ML-r2SCAN gives a neutral O vacancy in GdY2O4Cl in P4/mmm (O-rich) a total moment difference (final − initial) of 0.00 μ_B.
ML-HSE06 gives AgZn₄S₄Cl in P2₁3 a predicted band gap in the presence of spin-orbit coupling of 2.92 eV.
ML-r2SCAN gives Ta₂CrPt₃ in Cmmm a Debye-averaged speed of sound of 2.93 km/s.
ML-r2SCAN gives V₂W₃Cr in Cmmm an interband part of Im ε(ω) at a photon energy of 1 eV of 36.3.